Machine-learning estimates, not calculations

[estimated HSE06] InGaZnO4 in P2/m, Be replacing a Zn atom paired with Mg on the Zn site, an ordered alloy: binding energy for all-neutral constituents = 0.03 eV